These notes report only estimates from a machine-learned model of what the named methods would give, not calculations or measurements. Some random noise has been added.

Property: relaxed work of separation; system: the Na(110)/ZrO2(101) (tetragonal zirconia structure) boundary decorated with B impurities at 5.3e14 cm⁻² (remark: not checked against measurements); ML-estimated r2SCAN value: 1.1 J/m².
Turning to Na(110) on BaO(001) (rock salt structure) with H impurities at 6.6e14 cm⁻² where the two meet (remark: this method failed a lab check: a work of adhesion's change between two substrates), the ML-estimated r2SCAN+rVV10 film-substrate work of separation (including relaxation, with the impurity remaining on the surface where it is more stable) amounts to 0.7 J/m2.
Property: interfacial work of separation; system: B-ended aluminium diboride-type ScB2(0001) coated with Sn(100), with an amount of B equivalent to 1.08 ML at the boundary (remark: not checked against measurements); ML-estimated r2SCAN value: about 1.0 J/m².
If ML-estimated r2SCAN is used for the ScSi (CrB type)/SiGe(001) interface with an interstitial Mn atom (remark: an idealized interface), the resulting interfacial segregation energy is -2.7 eV.
Checked the ML-estimated r2SCAN+rVV10 relaxed work of separation for Sn(100) in contact with rock salt-type NbN(001) across an interface containing an amount of B equivalent to 0.20 ML (remark: this method has passed no lab check, and failed one on pairs that react) and got 1.5 J/m2.
With ML-estimated HSE06, the binding energy (separated minus paired, all defects neutral) for N substituting for Se in the first coordination shell of substitutional Ta on the Zn site in zinc-blende ZnSe is about 3.9 eV.
For the Si-on-S substitution in the first coordination shell of the Cu_i defect in bulk 2H-MoS2, we find the ML-estimated HSE06 neutral binding energy (referenced to the two isolated neutral defects, positive if pairing is favoured) to be 1.3 eV.
For a substitutional Be atom at the buried interface of Ni2B-covered Si(001) (remark: an idealized interface), the interface segregation energy expected from ML-estimated r2SCAN is -1.62 eV.
